Estimated by a model fitted to DFT

[ML-HSE06] β-Ga2O3, C substituting for O immediately neighbouring the Sr_Ga substitutional defect: energy released by the reaction C_O(+1) + Sr_Ga(-1) → C_O–Sr_Ga(0) = 0.98 eV
[ML-HSE06] 4H-SiC (space group P63mc), substitutional As on the C site in the first coordination shell of Al occupying one C site: binding energy (positive if they attract) (Al_C(+1) + As_C(+1) → Al_C–As_C(+2)) = -0.02 eV
[ML-predicted HSE06] wurtzite BeO, nearest-neighbor pair of a vacancy on the beryllium site and carbon in place of one oxygen atom: energy lowering upon pairing, C_O(+1) + v_Be(-2) → C_O–v_Be(-1) = 3.03 eV
[ML-estimated HSE06] zinc-blende ZnSe, Hf_i^+1: activation energy for migration = 1.53 eV
[ML-HSE06] α-quartz SiO2, 1NN complex of an extra F atom between lattice sites with S substituting for O: complex binding energy with E_F at the valence band's top = 2.83 eV
[ML-estimated HSE06] 2H-WSe2, first-neighbour pair formed by one Ge atom in place of a host W atom and a single H interstitial: binding energy in the neutral charge state = 1.43 eV
[ML-HSE06] zinc-blende GaP (space group F-43m), Si-on-Ga substitution paired with Be substituting for Ga at nearest-neighbour distance: binding energy (positive if they attract) (between neutral defects) = 2.58 eV
[surrogate HSE06] beta-Si3N4 (space group P63/m), complex of yttrium at a silicon site and interstitial oxygen: pair binding energy at total charge +1 = 1.39 eV
[ML-HSE06] c-In2O3, substitutional S on the O sublattice paired with interstitial F (remark: shallow levels aren't counted): transition level above valence band (+5/+3) = 1.01 eV
[estimated HSE06] alpha-Al2O3 (space group R-3c), Si on Al's site next to interstitial Cl (remark: shallow levels aren't counted): transition level above valence band (+2/+1) = 2.82 eV
[estimated HSE06] bulk hexagonal BN, F_N substitution beside Cu in place of one B atom: association energy for Cu_B(-2) + F_N(+1) → Cu_B–F_N(-1) = 4.65 eV
[ML-HSE06] monoclinic HfO2 (space group P21/c), one B atom in place of a host Hf atom in the first coordination shell of Sn substituting for Hf: binding energy, neutral complex from neutral partners = 0.25 eV
[ML-predicted r2SCAN] zinc-blende ZnTe, O_Te bound to a nearest-neighbour Te vacancy in charge state +2: migration barrier = 1.53 eV
[ML-predicted HSE06] hexagonal La2O3, complex of a Lu_La substitution and a Mn atom at an interstitial site: binding energy of the +4 complex = 0.48 eV
[surrogate HSE06] monoclinic ZrO2, P on the O site next to interstitial O (remark: shallow levels aren't counted): CBM-referenced depth of ε(-1/-3) = 1.73 eV
[ML-HSE06] wurtzite aluminum nitride, complex of interstitial vanadium and O substituting for N: complex binding energy (energy released on pairing) for (O_N-vanadium_i)[2−] from O_N[−] + vanadium_i[−] = 1.14 eV
[ML-estimated HSE06] fluorite CeO2, N_i interstitial next to a Ni atom at an interstitial site (remark: shallow levels aren't counted): 0/-1 level relative to the VBM = 2.66 eV
[surrogate HSE06] sinoite (Si2N2O), K_i interstitial beside tungsten on the silicon site (remark: shallow levels aren't counted): energy of the -1/-2 transition above the valence band top = 6.46 eV
[surrogate HSE06] InGaZnO4 (space group P2/m), Ga on the Zn site paired with Se in place of one O atom, an ordered alloy (remark: shallow levels aren't counted): +3/+1 ionization level above the VBM = 0.35 eV
[ML-estimated HSE06] molybdenite (MoS2) (space group P63/mmc), nearest-neighbor pair of an extra, interstitial Mn atom and Ti on the Mo site: binding energy at E_F = the valence band's top = 1.34 eV
[surrogate r2SCAN] ZnS, mobile interstitial W with charge +1, zinc-blende: migration barrier = 0.99 eV
[surrogate HSE06] wurtzite GaN, complex of an As atom occupying a N site and Re in place of one Ga atom (remark: shallow levels aren't counted): thermodynamic +3/+2 level above the valence band = 0.62 eV
[ML-HSE06] HfZrO4 (space group Pc), La on Hf's site next to a vacancy of Hf, an ordered alloy: fixed-charge binding energy (q = -5) = -0.16 eV
[surrogate HSE06] litharge-type SnO, B_Sn-Hf_Sn complex: energy released by the reaction B_Sn(0) + Hf_Sn(0) → B_Sn–Hf_Sn(0) = 0.16 eV
[ML-estimated HSE06] Si-I, Ga_Si-Pd_Si complex: binding energy (positive if they attract) (between neutral defects) = 1.16 eV
[surrogate r2SCAN] InP, P-site Te with an adjacent P vacancy, q = 0, zinc-blende: migration barrier = 2.44 eV
[ML-r2SCAN] GeO2 (space group P42/mnm), interstitial Co diffusion, rutile, charge +3: migration enthalpy = 2.05 eV